Estimates, from a fitted model

# ML-estimated bandgap [eV]; ML-estimated modulus of rigidity [GPa]; ML-estimated formation energy [eV/atom]; ML-estimated thermal conductivity [W/(m K)]; ML-estimated average volume per atom [Å³]
Pr2Mn3As4S12: 1.6 23.0 -0.94 0.9 21.5
RbZn4Ga5Se12: 2.4 21.0 -0.87 1.6 24.9
InSiAgBi2Se7: 1.1 16.8 -0.40 0.41 26.2
Cl0.6Br0.4: 2.5 4.50 -0.12 1.1 30.2
SrHF0.01Cl0.99: 4.8 25.0 -1.82 2.0 19.60
orthorhombic EuCdGeTe4 (space group Ama2, No. 40): 1.4 13.6 -0.75 0.71 32.9
Cs4BaGePt6S11: 1.8 10.5 -0.92 0.9 26.9
Cs0.01Zn0.99O: 3.2 44.7 -1.82 34 12.16
H3CPb: 2.8 9.0 0.10 3.5 13.20
Na2CdGeS4: 2.9 12.4 -0.95 1.5 23.9
InAs0.27Sb0.73: 0.12 23.8 -0.18 6.3 32.4
tetragonal BiSF (space group P4/nmm, No. 129): 1.7 24.2 -1.30 1.2 19.78
RbNaGe2S5: 3.0 10.6 -0.87 1.0 26.2
LiGa5Se8: 2.5 21.2 -0.86 2.2 24.2
Rb2Ti0.06Zr0.94Cl6: 3.8 7.9 -2.25 0.80 28.9
B0.15Ga0.85N: 3.7 123 -0.74 14 10.68